Estimates for ideal, clean interfaces

estimated r²SCAN+rVV10 gives P63/mmc PtSn(10-10) on R-3c AlF3(10-14) (remark: this method failed a lab check: work of separation) a work of interfacial separation of 0.43 J/m^2.

estimated r²SCAN+rVV10 gives Pm-3m PdCu3(111) on C2/m MgV2O6(10-1) (remark: this method failed a lab check: work of separation) a work of interfacial separation of 1.02 J/m^2.

estimated r²SCAN+rVV10 predicts that Nb2AlC(0001) [P63/mmc] deposited on MgO2H2(0001) [P-3m1] (remark: this method failed a lab check: work of separation) has a work of interfacial separation of 0.85 J/m^2.

estimated r²SCAN+rVV10 gives Pm-3m Ni3Ge(111) on P-3m1 BaMg2P2(0001) (remark: this method failed a lab check: work of separation) a work of interfacial separation of 1.58 J/m^2.

estimated r²SCAN+rVV10 predicts that a film of Ru(0001) on OsO2(101) (remark: this method has passed no lab check, and failed one on pairs that react) has a work of separation (WoS) of 3.32 J/m^2.

estimated r²SCAN+rVV10 predicts that a film of CuAu(101) on CoSi2(110) (remark: this method has passed no lab check, and failed one on pairs that react) has a work of separation (WoS) of 2.65 J/m^2.

estimated r²SCAN+rVV10 gives Sc2C(0001) [P-3m1] deposited on LaS(100) [Fm-3m] a work of interfacial separation of 1.32 J/m^2.

estimated r²SCAN+rVV10 predicts that BaCl2(001) [Pnma] deposited on CdTe(111)B [F-43m] has a work of interfacial separation of 0.53 J/m^2.

estimated r²SCAN+rVV10 predicts that CsPbBr3(010) [Pnma] deposited on AlGaAs2(100) [P-4m2] [zincblende (110)] has a work of interfacial separation of 0.63 J/m^2.

estimated r²SCAN+rVV10 predicts that NdS(100) [Fm-3m] deposited on FeRh(110) [Pm-3m] has a work of interfacial separation of 1.76 J/m^2.

estimated r²SCAN+rVV10 gives ZrSe3(001) [P21/m] deposited on NdGaO3(110) [Pnma] a work of interfacial separation of 0.44 J/m^2.

estimated r²SCAN+rVV10 gives HfC(100) [Fm-3m] deposited on Pd3S(001) [Cmcm] a work of interfacial separation of 2.47 J/m^2.